Surrogate-model predictions

P63/mmc Nd(0001) on P63/mmc LiO(10-12) by surrogate r2SCAN+rVV10 (remark: this method failed a lab check: work of separation) -> work of separation 5.96 J/m²